Within ML-r2SCAN, Sb1 Ti1 Zr1 (21-31) [P-6m2] is found to have an E_vac − E_F of 3.7 eV.

CaZn7Co15GaS32 [R3m] was studied in ML-HSE06 + SOC, where its electron effective mass equals 0.8 m₀.

Within ML-r2SCAN, La4RuSi [C2/c] is found to have a bulk modulus B_0 of 43 GPa.

Pt1 V1 (210) [Pm-3m] was studied in ML-r²SCAN+rVV10, where its E_vac − E_F equals 4.5 eV.

A single antimony impurity atom in face-centered cubic gold was studied in ML-r2SCAN, where its solution enthalpy referenced to the pure solute element equals 0.6 eV.

Within ML-r²SCAN+U, As4 O12 Pb1 [C2/c] is found to have a shear elastic modulus of 37 GPa.

Within ML-r²SCAN with HSE06 band edges, Ta on La's site in La3Ga5GeO14 [P3] (in the growth that favours it most) (remark: further charges may be stable) is found to have a defect formation energy with E_F halfway between the VBM and CBM of 1.8 eV.

Within ML-r²SCAN+rVV10, a film of Cd(0001) on spinel-structured MgGa2O4(001) (remark: this method failed a lab check) is found to have a W_sep of 0.5 J/m^2.

Co1 F6 Li1 Tl1 [P312] was studied in ML-r2SCAN, where its electron effective mass equals 0.7 m₀.

Ca1 Ge2 Mg1 Pt5 [P4/mmm] was studied in ML-r2SCAN, where its estimated band gap equals 0.0 eV.

La1 O9 Ta3 [Pmmm] was studied in ML-r2SCAN, where its static ε_r equals 89.

the Ir host with Mn solute at T = 500 K was studied in ML-r2SCAN, where its grain boundary segregation free energy equals -0.2 eV.

Si1 Ta2 Ti1 (012) [P2_1/m] was studied in an ML model of the study of adsorption in HSE06 (starting from r²SCAN's structures), where its ΔE_H* (HSE06) equals -1.4 eV.

Within ML-r2SCAN, Ag3 Au2 Ga1 Hf4 Mg2 [I4/mmm] is found to have a shear elastic modulus of 41 GPa.

Within ML-r2SCAN, Ir43 Mn7 Nb7 Pr2 Pt3 [P-6m2] is found to have an E_f of -0.4 eV/atom.

Within ML-r2SCAN, C3 Hf6 Si3 Ta2 (100) [I4/mcm] is found to have an E_vac − E_F of 4.0 eV.

Within ML-r²SCAN+rVV10, melt-quenched amorphous arsenic-selenium-sulfur (6 at.% As, 22 at.% Se and 72 at.% S) (remark: a learned potential made the glass) is found to have a ΔE_f of 0.1 eV/atom.

the Mo host with Na solute at T = 800 K was studied in ML-r2SCAN, where its grain boundary segregation free energy equals -1.1 eV.

Li incorporated on the Cd sublattice (Li_Cd) in stannite copper cadmium germanium sulfide was studied in ML-HSE06 (remark: further charges may be stable), where its (0/−) CTL above the VBM equals 0.1 eV.

Ti3Pt5 on AlGaN2(10-10) was studied in ML-r²SCAN with HSE06 band edges (remark: this method failed a lab check), where its barrier height Φ_Bn equals 1.6 eV.

Within ML-r²SCAN with hybrid band edges, an amorphous Hf0.8Lu0.2O1.9 gate dielectric on 4H-SiC (remark: a learned potential made the glass; this method failed a lab check) is found to have a conduction-band offset ΔE_c (Hf0.8Lu0.2O1.9 relative to 4H-SiC) of 0.8 eV.

a ZrN(100) contact to YNbO4(010) was studied in ML-r²SCAN+rVV10 with HSE06 band edges (remark: this method failed a lab check), where its barrier height Φ_Bn equals 0.5 eV.

The (010) surface of Sr2CaAu [Cmcm] was studied in ML-r²SCAN+rVV10, where its E_vac − E_F equals 2.7 eV.

Cs4CuGaTe4 [I222] was studied in ML-r2SCAN, where its ε_∞ (r2SCAN) equals 4.7.